Approximate values: calculated results with some random noise added.

With exchange and correlation described by approximate r2SCAN+rVV10 with HSE06 band edges, the valence offset (film less substrate) for the calcium oxide (100) (Fm-3m)/lanthanum oxide (0001) (P-3m1) heterojunction is 0.37 eV.
For P-4m2 AlInP2(100) [zincblende (110)] on Fm-3m ZrO2(110), the approximate r2SCAN+rVV10 with HSE06 band edges valence offset (film less substrate) is 2.73 eV.
This section concerns the AlInN2(100) (Pmc21) [wurtzite (11-20)]/zinc monoantimonide (100) (Pbca) heterojunction, whose valence offset (film less substrate) in approximate r2SCAN+rVV10 with HSE06 band edges is -2.3 eV.
Using approximate r2SCAN+rVV10 with HSE06 band edges, we find that the valence offset (film less substrate) for the tellurium dioxide (100) (P41212)/lanthanum oxyorthosilicate (10-1) (P21/c) heterojunction is 0.52 eV.
With exchange and correlation described by approximate r2SCAN+rVV10 with HSE06 band edges, the valence offset (film less substrate) for the magnesium selenide (100) (Fm-3m)/scandium oxide (110) (Ia-3) heterojunction is 2.3 eV.
Method: approximate r2SCAN+rVV10 with HSE06 band edges; property: valence offset (film less substrate); structure: the yttrium orthosilicate (10-1) (C2/c)/cadmium telluride (100) (F-43m) heterojunction; value: about -3.08 eV.
If approximate r2SCAN+rVV10 with HSE06 band edges is used for R-3 ZnGeO3(0001) on R-3c Al2O3(0001), the resulting valence offset (film less substrate) is about -0.3 eV.
With approximate r2SCAN+rVV10 with HSE06 band edges, the valence offset (film less substrate) for the barium bromide (100) (Pnma)/iron monosilicide (100) (P213) heterojunction is -2.43 eV.
Approximate r2SCAN+rVV10 with HSE06 band edges | the potassium triselenide (010) (Cmc21)/copper tantalum sulfide (100) (P-43m) heterojunction | valence offset (film less substrate) | 0.60 eV
Entry for the CuBSe2(101) (I-42d)/calcium orthogermanate (010) (Pnma) heterojunction: approximate r2SCAN+rVV10 with HSE06 band edges valence offset (film less substrate) = about 2.6 eV.
Note on the bismuth vanadate (010) (C2/c)/titanium trisulfide (001) (P21/m) heterojunction: valence offset (film less substrate) with approximate r2SCAN+rVV10 with HSE06 band edges is about -1.67 eV.
With approximate r2SCAN+rVV10 with HSE06 band edges, the valence offset (film less substrate) for the titanium disulfide (0001) (P-3m1)/beryllium diphosphide (11-1) (C2/c) heterojunction is 0.77 eV.
For the yttrium nitride (100) (Fm-3m)/titanium disulfide (0001) (P-3m1) heterojunction, the valence offset (film less substrate) expected from approximate r2SCAN+rVV10 with HSE06 band edges is about -0.3 eV.
We consider the Ca3VN3(010) (Cmcm)/hafnium disulfide (0001) (P-3m1) heterojunction, for which the approximate r2SCAN+rVV10 with HSE06 band edges valence offset (film less substrate) is 0.89 eV.
If you need the valence offset (film less substrate) for P4/nmm WO3(001) on I41/a SrZnF4(001), approximate r2SCAN+rVV10 with HSE06 band edges gives about 1.21 eV.
